ML estimates for materials that may not exist (not calculations)

SnMgNa$_{2}$Te$_{4}$ (I222) by ML-HSE06 => predicted band gap E$_{g}$ 1.29 eV
Zr2CoSiPIr (P2/c) by ML-HSE06 => predicted band gap E$_{g}$ 0.00 eV